Formula & Method & Remark & Young's modulus [GPa] \\
\hline
amorphous Fe0.89B0.09Cr0.02 alloy & ML-r2SCAN & a learned potential made the glass; the modulus is about 15% above a fully relaxed glass's & 152 \\
amorphous Ag12Ga10Se78 & ML-r2SCAN+rVV10 & a learned potential made the glass & 22 \\
a-Zn0.78Ga0.22Ox & ML-r2SCAN+rVV10 & a learned potential made the glass & 90 \\
amorphous Ga44Al24Sn19Si13 oxide & ML-r2SCAN+rVV10 & a learned potential made the glass & 120 \\
a-H0.54Si0.27P0.1C0.09 (density 2.086 g/cm³) & ML-r2SCAN+rVV10 & a learned potential made the glass & 73 \\
amorphous Co96Sr4 oxide & ML-r2SCAN+rVV10 & a learned potential made the glass & 105 \\
amorphous Fe0.61Al0.24P0.1Ga0.05 alloy & ML-r2SCAN & a learned potential made the glass; the modulus is about 15% above a fully relaxed glass's & 138 \\
a-Ta0.61Al0.23Y0.16Ox & ML-r2SCAN+rVV10 & a learned potential made the glass & 102 \\
a-Hf0.72Ti0.19Ta0.09Ox & ML-r2SCAN+rVV10 & a learned potential made the glass & 141 \\
amorphous Sn47N27Hf18Zn8 oxide & ML-r2SCAN+rVV10 & a learned potential made the glass & 109 \\
amorphous Ni62Al17Mo21 & ML-r2SCAN & a learned potential made the glass; the modulus is about 15% above a fully relaxed glass's & 143 \\
amorphous Si12As4Se84 & ML-r2SCAN+rVV10 & a learned potential made the glass & 12 \\
amorphous Ti36P35Ba29 oxide & ML-r2SCAN+rVV10 & a learned potential made the glass & 56 \\
a-Pb0.46Bi0.25Te0.16Ba0.13Ox & ML-r2SCAN+rVV10 & a learned potential made the glass & 30 \\
a-Sr0.6B0.27Si0.13Ox & ML-r2SCAN+rVV10 & a learned potential made the glass & 55 \\
a-Nb0.75Si0.25Ox & ML-r2SCAN+rVV10 & a learned potential made the glass & 61 \\
a-Ta0.53P0.24Ba0.23Ox & ML-r2SCAN+rVV10 & a learned potential made the glass & 60 \\
a-Si0.53La0.42Zr0.05Ox & ML-r2SCAN+rVV10 & a learned potential made the glass & 77 \\
amorphous Ga42Zn30Mg28 oxide & ML-r2SCAN+rVV10 & a learned potential made the glass & 105 \\
a-Se0.35Te0.25Nb0.23Si0.17 & ML-r2SCAN+rVV10 & a learned potential made the glass & 29 \\
amorphous Ir0.58Fe0.34Ca0.08 alloy & ML-r2SCAN & a learned potential made the glass; the modulus is about 15% above a fully relaxed glass's & 134 \\
amorphous Sn74In14Sr12 oxide & ML-r2SCAN+rVV10 & a learned potential made the glass & 112 \\
a-Se0.49Ge0.3Sn0.11Sb0.1 & ML-r2SCAN+rVV10 & a learned potential made the glass & 28 \\
a-Si0.69Na0.31Ox & ML-r2SCAN+rVV10 & a learned potential made the glass & 53 \\